Estimates from a network trained on simulations (not calculations):

[ML-r2SCAN+rVV10] film of NdMg2(111) on monoclinic gallium oxide (100) (remark: this method failed a lab check): W_sep = 1.79 J m-2
[ML-r2SCAN+rVV10] film of Ta3AlC2(0001) on copper(110), coincidence cell 4 (remark: this method failed a lab check): W_sep = 4.13 J m-2
[ML-r2SCAN+rVV10] film of zirconium monotelluride (10-11) on TiAlN2(001) [rock salt (100)] (remark: this method failed a lab check): W_sep = 2.15 J m-2
[ML-r2SCAN+rVV10] I4/mmm La2O2Te(102) on Immm Sr2PdO3(101) (remark: this method failed a lab check): W_sep = 1.09 J m-2
[ML-r2SCAN+rVV10] film of Cs2HgO2(001) on lead zirconate (100) (remark: this method failed a lab check): W_sep = 0.52 J m-2
[ML-r2SCAN+rVV10] film of lead selenide (100) on Bi2OS2(001) (remark: this method failed a lab check): W_sep = 0.50 J m-2
[ML-r2SCAN+rVV10] film of rhombohedral gallium oxide (01-12) on cesium hexachloroplatinate (110) (remark: this method failed a lab check): W_sep = 0.31 J m-2
[ML-r2SCAN+rVV10] film of hexagonal molybdenum ditelluride (0001) on tellurium dioxide (110) (remark: this method failed a lab check): W_sep = 0.26 J m-2
[ML-r2SCAN+rVV10] film of rhodium(111) on La4Ti3O12(0001), coincidence cell 2 (remark: this method failed a lab check): W_sep = 1.28 J m-2
[ML-r2SCAN+rVV10] Fm-3m Al(100) on Pna21 ZnSiN2(100) (remark: this method failed a lab check): W_sep = 2.17 J m-2
[ML-r2SCAN+rVV10] Pm-3n Nb3Te(110) on R3m KNO3(11-20) (remark: this method failed a lab check): W_sep = 3.90 J m-2
[ML-r2SCAN+rVV10] Im-3m Fe(110) on C2/m As2Te3(100) (remark: this method failed a lab check): W_sep = 2.06 J m-2
[ML-r2SCAN+rVV10] film of cesium zirconium chloride (111) on hexagonal silicon nitride (0001), coincidence cell 2 (remark: this method failed a lab check): W_sep = 0.54 J m-2
[ML-r2SCAN+rVV10] Fm-3m Al(110) on P4/mcc NbTe4(100) (remark: this method failed a lab check): W_sep = 0.82 J m-2
[ML-r2SCAN+rVV10] P-3m1 PtSe2(0001) on R3m BaTiO3(11-20) (remark: this method failed a lab check): W_sep = 0.33 J m-2
[ML-r2SCAN+rVV10] P63mc MgTe(10-10) on Fm-3m ScS(100) (remark: this method failed a lab check): W_sep = 0.60 J m-2